ML estimates for known or invented materials:

the graphite/ML tin monoxide junction was studied in ML-r²SCAN+rVV10, where its unrelaxed work of separation equals 0.22 J/m².
Within ML-r²SCAN+rVV10, the niobium (100)/ML tungsten disulfide junction is found to have a unrelaxed work of separation of 2.01 J/m².
monolayer WSSe (S side down) on Zn(0001) was studied in ML-r²SCAN+rVV10, where its unrelaxed work of separation equals 0.45 J/m².
the iron (100)/ML molybdenum ditelluride junction was studied in ML-r²SCAN+rVV10, where its unrelaxed work of separation equals 1.21 J/m².
Within ML-r²SCAN+rVV10, the magnesium (101̄0)/ML zirconium diselenide junction is found to have a unrelaxed work of separation of 0.80 J/m².
Within ML-r²SCAN+rVV10, the silver (110)/ML tin disulfide junction is found to have a unrelaxed work of separation of 0.93 J/m².
the zirconium silicon selenide/ML tungsten disulfide junction was studied in ML-r²SCAN+rVV10, where its unrelaxed work of separation equals 0.30 J/m².
Within ML-r²SCAN+rVV10, the tantalum nitride (100)/ML gallium telluride junction is found to have a unrelaxed work of separation of 1.34 J/m².
Within ML-r²SCAN+rVV10, monolayer GaS on graphite is found to have a unrelaxed work of separation of 0.28 J/m².
the zirconium silicon selenide/ML molybdenum diselenide junction was studied in ML-r²SCAN+rVV10, where its unrelaxed work of separation equals 0.29 J/m².
the indium (001)/ML h-BN junction was studied in ML-r²SCAN+rVV10, where its unrelaxed work of separation equals 0.28 J/m².
the platinum (111)/ML molybdenum diselenide junction was studied in ML-r²SCAN+rVV10, where its unrelaxed work of separation equals 1.09 J/m².